Rough figures, taken from calculations and perturbed at random

| Crystal | Space group | System | Theory | Remark | Result |
|---|---|---|---|---|---|
| GaP | F-43m | interstitial K atom, q = +1, zinc-blende | approximate HSE06 | - | energy barrier for diffusion (excluding formation) (in all three dimensions) 1.21 eV |
| monoclinic HfO2 | - | 1NN complex of Y substituting for Hf with a single F interstitial | approximate HSE06 | Y_Hf–F_i can rearrange into a lower defect; F_i can rearrange into a lower defect | binding energy of the complex formed via Y_Hf(-1) + F_i(-1) → Y_Hf–F_i(-2) 0.3 eV |
| w-AlN | - | O substituting for N and substitutional O on the N site side by side | approximate HSE06 | - | neutral complex dissociation energy 1.54 eV |
| 3C-SiC | - | C on Si's site next to N on C's site | approximate HSE06 | - | binding energy of the 0 complex 0.45 eV |
| wurtzite GaN | - | Al replacing a Ga atom paired with Zn replacing a Ga atom | approximate HSE06 | - | transition level above valence band (0/-1) 0.47 eV |
| Hf0.5Zr0.5O2 in hafnia's polar orthorhombic form, with Hf and Zr in alternate (001) planes | - | La on Zr's site next to Y on Zr's site | approximate HSE06 | the host may rearrange around La_Zr–Y_Zr(+1) | distance of the +1/0 level below the conduction band 5.17 eV |
| β-Si3N4 | - | Si occupying one N site paired with one O atom in place of a host N atom at nearest-neighbour distance | approximate HSE06 | the host may rearrange around O_N(0) | binding energy (positive if they attract) (between neutral defects) 1.81 eV |
| Al2O3 | C2/m | interstitial Ta atoms, q = +5, θ-phase | approximate r2SCAN | r2SCAN's barrier changed by +0.77 eV from the smaller supercell to the larger, so it may not be converged in the cell's size; In r2SCAN a form with the displaced host atom further from the guest, or the host further rearranged, lies up to 0.3 eV below the lowest compact form; The r2SCAN search in 240 sites also met a path whose top is at only about 2.1 eV | migration barrier (along [0 1 0]) 2.26 eV |
| diamond cubic Si | - | Ga on Si's site next to interstitial Fe | approximate HSE06 | - | neutral complex dissociation energy 1.61 eV |
| monoclinic Ga2O3 | - | Al_Ga-Li_Ga pair | approximate HSE06 | - | binding energy (positive if they attract) (between neutral defects) 0.52 eV |
| monoclinic ZrO2 | - | nearest-neighbour configuration of substitutional Ti on the Zr site and substitutional Ga on the Zr site | approximate HSE06 | - | transition level above valence band (0/-1) 0.72 eV |
| C-type Y2O3 | - | complex of germanium replacing an yttrium atom and hafnium in place of one yttrium atom | approximate HSE06 | - | +2/0 ionization level above the VBM 3.63 eV |
| alpha-quartz GeO2 | P3121 | first-neighbour pair formed by the Al-on-Ge substitution and P substituting for Ge | approximate HSE06 | - | pair binding energy for a Fermi level at the host's own trapped hole's level 0.02 eV |
| rock-salt MgO | - | Be_Mg–V_Mg pair in the -2 charge state | approximate r2SCAN | - | energy barrier for diffusion (excluding formation) (in all three dimensions) 2.13 eV |
| crystalline InGaZnO4, with Ga and Zn ordered in rows | - | Al on Zn's site next to Si on Ga's site | approximate HSE06 | - | pair binding energy (Al_Zn(+1) + Si_Ga(+1) → Al_Zn–Si_Ga(+2)) -0.4 eV |
| zircon-type HfSiO4 | - | nearest-neighbour pair of Si at a site normally held by Hf and La substituting for Hf | approximate HSE06 | - | binding energy (attraction positive) for La_Hf(-1) + Si_Hf(-2) → La_Hf–Si_Hf(-3) -0.29 eV |
| C | Fd-3m | Pd_i(0), diamond-cubic | approximate r2SCAN | - | rate-limiting migration barrier (in all three dimensions) 4.24 eV |
| litharge-type SnO | - | O vacancy with a single Ga atom replacing Sn as its nearest neighbour | approximate HSE06 | - | binding energy (attraction positive) for Ga_Sn(-1) + v_O(0) → Ga_Sn–v_O(-1) 0.34 eV |
| rutile SnO2 | P42/mnm | complex of N at an O site and a H_i interstitial | approximate HSE06 | - | charge transition level (+2/+1) below the conduction band minimum 2.75 eV |
| alpha-CaF2 | - | missing F atom beside the F vacancy | approximate HSE06 | - | binding energy with the Fermi level at mid-gap -0.67 eV |
| α-quartz SiO2 | P3221 | 1NN complex of substitutional N on the O site with N substituting for O | approximate HSE06 | the host may rearrange around N_O–N_O(0); N_O–N_O(0) may not be converged | +1/0 thermodynamic level (from VBM) 2.3 eV |
| Co | P63/mmc | Ta hopping via vacancies, hcp, on Co's site, paired with a vacancy of Co | approximate r2SCAN | - | activation energy for migration (in all three dimensions) 0.27 eV |
| diamond-cubic Ge | Fd-3m | complex of the Sb-on-Ge substitution and C substituting for Ge at nearest-neighbour separation | approximate HSE06 | - | binding energy (positive if they attract) (between neutral defects) -0.08 eV |
| hexagonal La2O3 | - | first-neighbour pair formed by N substituting for O and Sr occupying one La site | approximate HSE06 | the host may rearrange around N_O–Sr_La(+1) | transition level for +1/-1 relative to the VBM 2.39 eV |